compound	space group	case	functional	remark	result
orthorhombic MgCuNiPt5	Pnnm	-	ML-DFT (r2SCAN)	-	ΔHf -0.35 eV/atom
P4/mmm Ba2Nb5O9(001) grown on P63/mmc WSe2(0001)	-	-	ML-r2SCAN+rVV10	this method failed a lab check	ideal work of separation (W_sep) 0.73 J/m²
CaxPb1−xTiO3 (x = 0.5)–KTaxSb1−xO3 (x = 0.5) heterointerface, (001) orientation, at the in-plane lattice constant of NdGaO3	-	-	an ML model of a dielectric-dependent hybrid + spin-orbit coupling	this method failed a lab check	conduction band offset ΔEc (positive if lower in the first layer) 1.29 eV
trigonal Au5Al6	P-3m1	-	ML-DFT (r2SCAN)	-	bulk elastic modulus 118 GPa
LiGaW2O8	P2/c	Nb on W's site	ML-r2SCAN with HSE06 band edges	further charges may be stable	(0/1−) acceptor level above the valence band 1.09 eV
cubic CaPdO3	Pm-3m	-	ML-DFT (r2SCAN)	-	optical dielectric constant calculated with r2SCAN 13.8
Aea2 Si2CN4(100) on R-3c Ga2O3(0001)	-	-	ML-r2SCAN+rVV10	this method failed a lab check	ideal work of separation (W_sep) 1.37 J/m²
triclinic Cs2TiTe2Se	P-1	-	ML-r2SCAN+rVV10	without LO-TO splitting	highest-frequency Γ mode without LO–TO splitting 334 cm⁻¹
orthorhombic CaGeO3	Pnma	H interstitial defect, at the defect's most favorable μ limit	ML-r2SCAN with HSE06 band edges	further charges may be stable	ΔHf (EF = E_VBM + Eg/2) 0.50 eV
Na(110) deposited on MgF2(100)	-	-	ML-r2SCAN+rVV10	this method failed a lab check	separation work 0.28 J/m²
hexagonal ScNiP	P-6m2	-	ML-DFT (r2SCAN)	-	ΔHf -1.24 eV/atom
MnCoCuF6	P-1	at 300 K	ML-r2SCAN+U	-	κL (isotopically pure) 3.04 W/m-K
hexagonal CaMgZn	P-62m	-	ML-DFT (r2SCAN)	-	electrical resistivity at 300 K 18.5 micro-ohm cm
crystalline Mo3AuC4 on amorphous Al2O3	-	-	ML-DFT (r2SCAN)	a learned potential made the glass; this method failed a lab check	Φm,eff 4.41 eV
P-4m2 AlInP2(001) [zincblende (100)] covered by P6/mmm CoSn(20-21), lattice match 2	-	-	ML-r2SCAN+rVV10 with HSE06 band edges	this method failed a lab check	n-type Schottky barrier height 1.18 eV
I4/mmm Ca4Bi2O(001) deposited on Pm-3m SrTiO3(100)	-	-	ML-r2SCAN+rVV10 with HSE06 band edges	-	valence band offset ΔEv (positive if lower in the substrate) 3.87 eV